These calculated values have been blurred a little, so none is exact.

What does approximate r2SCAN (Ansatz, relaxing) give for the segregation energy per defect of a Σ17(410) grain boundary in Mo with O in hole 1 and O in hole 2 and O for its roomy atom? about -2.18 eV.
For a Σ5 twist (100) grain boundary in Mo, second form, with its tight atom taken out, the approximate DFT-r2SCAN segregation energy per defect is -1.95 eV.
Here the segregation energy per defect for a Σ11(113) grain boundary in Ir with substitutional P at the loose site in a 2-fold supercell is given by approximate DFT-r2SCAN as -0.5 eV.
The approximate DFT-r2SCAN prediction for the segregation energy per defect of the Σ3(111) GB in Mo with interstitial C at site 2 in a 2× supercell is -2.4 eV.
